Surrogate-model predictions

tetragonal Ni₂B(211) deposited on ε-Ni₃N(112̄1) | ML-predicted r²SCAN+rVV10 | work of separation 3.91 J/m²
orthorhombic Bi₂TeO₆(110) deposited on tetragonal MgH₂(101) | ML-predicted r²SCAN+rVV10 | work of separation 1.44 J/m²
Pnma Cr3C2(001) on Fm-3m Au(110) | ML-predicted r²SCAN+rVV10 | work of separation 3.08 J/m²
face-centered cubic Al(111) deposited on orthorhombic PtSi(101) | ML-predicted r²SCAN+rVV10 | work of separation 2.57 J/m²